Surrogate-model predictions

compound	space group	case	functional	remark	result
beta-Si3N4	-	S on N's site next to Sb on Si's site	estimated HSE06	shallow levels aren't counted	transition level above valence band (-2/-4) 5.73 eV
rhombohedral LaAlO3	-	S in interstitial configuration in charge state -2	ML-estimated r2SCAN	-	migration barrier 1.33 eV
alpha-GaN	-	nearest-neighbour pair of the Mn_i defect and an interstitial Co atom	ML-predicted HSE06	-	association energy for Co_i(+1) + Mn_i(+2) → Co_i–Mn_i(+3) -0.62 eV
2H-MoS2	-	K at an interstitial site adjacent to Hf on the Mo sublattice	ML-HSE06	shallow levels aren't counted	distance of the 0/-1 level below the conduction band 1.23 eV
diamond-cubic Ge	-	As on Ge's site next to interstitial Na	ML-estimated HSE06	-	binding energy (attraction positive) for As_Ge(+1) + Na_i(+1) → As_Ge–Na_i(+2) -0.32 eV
BN	P63/mmc	interstitial platinum diffusion, hexagonal, charge +2	ML-predicted HSE06	-	migration barrier 0.59 eV
cubic GaAs	-	B on the Ga sublattice and the Cl_As substitutional defect on neighbouring sites	ML-predicted HSE06	-	fixed-charge binding energy (q = 0) 0.32 eV
β-Ga2O3	C2/m	F substituting for O paired with a F_i interstitial	ML-estimated HSE06	-	binding energy at E_F = mid-gap 1.17 eV
silicon	-	complex of a H atom at an interstitial site and an extra, interstitial Mn atom	ML-HSE06	-	binding energy in the neutral charge state 2.22 eV
α-Al2O3	-	nearest-neighbour configuration of H at an interstitial site and one Li atom in place of a host Al atom	ML-predicted HSE06	-	binding energy of the neutral pair 6.26 eV
monoclinic HfO2	-	Re occupying one Hf site and Sr on the Hf sublattice side by side	ML-predicted HSE06	shallow levels aren't counted	transition level above valence band (-2/-3) 5.3 eV
α-quartz SiO2	P3221	Te on O's site next to interstitial vanadium (V, which isn't a vacancy)	surrogate HSE06	-	binding energy of the complex (energy released on pairing) for Fermi energy at the conduction band edge 1.09 eV